| crystal | space group | method | result |
|---|---|---|---|
| H12C3BrF3 | Pnma | ML-r2SCAN+SOC | valence-band spin-splitting strength α_v 0.0000 eV Å |
| GaAl7V24O72 | P-1 | ML-r2SCAN+SOC | conduction-band spin-splitting constant α 0.0000 eV Å |
| CuSc2O5 | C2 | ML-r²SCAN | cell volume per atom 10.8 A^3/atom |
| Sc2Ir3Ga | R-3m | ML-r²SCAN | minimum unscreened plasma energy over polarizations 3.11 eV |